Machine-learning estimates for real and hypothetical materials (not calculations):

- Zr4MnPd (C2/m): ML-r²SCAN r.m.s. Fermi speed 2.75 ×10⁵ m/s
- La₆MgSc₂ (C2/m): ML-r²SCAN reflectance at 450 nm 67.7 %
- CaGa₂Te₄ (I422), calcium self-interstitial: ML-r2SCAN+rVV10 with HSE06 band edges (remark: further charges may be stable) donor ionization energy (+/0) 0.00 eV
- Ni2Pb3O8 (P4332): ML-r2SCAN shifted to the HSE06 gap n(589 nm) 2.51
- Ag₃GaS₄ (I4̄2m): ML-r²SCAN dip reflectance 1.9 %
- CrO₂₁Sb₂Se₆Tl (Amm2): ML-r2SCAN shifted to the HSE06 gap ideal solar cell efficiency for a 0.5 μm thick absorber with direct absorption only 0.8 %
- CaYPd4 (Cmmm): ML-r²SCAN plasmonic figure of merit −ε′/ε″ at 633 nm 0.09
- Cr₂MnNRu (Amm2): ML-r²SCAN plasmonic figure of merit −ε′/ε″ at 633 nm 0.03
- AsBrO₆Sr (P312): ML-HSE electronic contribution to the polarizability 12.9 Å³ per formula unit
- As₂CoMnSr (I4̄m2): ML-r²SCAN resistivity–mean free path product (ρλ) 118 ×10⁻¹⁶ Ω m²
- As₂CsH₅O₈ (P2₁/c): ML-r²SCAN m_e* (DOS) 0.58 m₀
- Fe₃Mn₂NiO₂₁P₆ (P4/mbm): ML-r²SCAN second-order elastic constant C44 53.0 GPa
- Ba2Sr2BeO5 (C2/m), at 300 K: ML-r²SCAN phononic thermal diffusivity 1.13 mm²/s
- Cu₂HgO₃SiTe (Cm): ML-r2SCAN shifted to the HSE06 gap birefringence Δn at 589 nm 0.71
- Ni₇Pd₈Pt₄₉Sn₁₆ (P1̄): ML-r²SCAN second-order elastic constant C44 66.7 GPa
- C₃Ca₄Ni₃S₂ (C2/m): ML-r²SCAN second-order elastic constant C12 43 GPa
- Cl₈Ga₂LiTl (R3̄): ML-r2SCAN+rVV10 shifted to the HSE06 gap birefringence Δn at 589 nm 0.0078
- AlPd₂Zr₅ (P3̄m1): ML-r²SCAN lowest bare plasma energy over all polarisations 2.48 eV
- YBiCu2O2Se2 (P4mm): ML-r2SCAN shifted to the HSE06 gap+SOC direct-transition absorption onset at α = 10 × 10⁴ cm⁻¹ 2.00 eV
- Pt₂Si₂Y (Cmc2₁): ML-r²SCAN CIELAB lightness L* 73.0
- NdNi9In2 (P4/mbm): ML-r²SCAN (remark: probably metallic, and in good metals electrons carry most of the heat) amorphous limit of the lattice thermal conductivity 1.03 W m-1 K-1
- B₂FeLaMn (I4̄2m): ML-r²SCAN C_abs/V of a small sphere in water (700–1350 nm) 5.89 μm²/μm³
- B₂Fe₃Zr (P6/mmm): ML-r²SCAN CIELAB lightness L* 78.4
- BaUTiO6 (P21/c): ML-r²SCAN B 70 GPa